| formula | space group | system | method | remark | (1+/0) thermodynamic transition level above the valence band edge [eV] |
|---|---|---|---|---|---|
| SrCa3Se4 | No. 166 | Se_{Ca} center | ML-HSE06 hybrid DFT | further charges may be stable | 0.54 |
| ZnHfO3 | R3c | interstitial O | ML-HSE06 hybrid DFT | further charges may be stable | 0.83 |
| Cu2HgSnTe4 | No. 121 | V_{Te} center | ML-DD-RSH-CAM | further charges may be stable | 0.15 |
| Zn2GaO2N | Cmc21 | Si on N's site | ML-HSE06 hybrid DFT | further charges may be stable | 1.83 |